Estimated by a model fitted to DFT

* Ge<sub>4</sub>As<sub>2</sub>Te<sub>7</sub>(0001) covered by hexagonal CdSe(10-10): ML-estimated r²SCAN+rVV10 work of separation (WoS) 0.37 J m⁻²
* P4/mmm K2PtCl4(001) on Aea2 Si2CN4(100): ML-estimated r²SCAN+rVV10 work of separation (WoS) 0.25 J m⁻²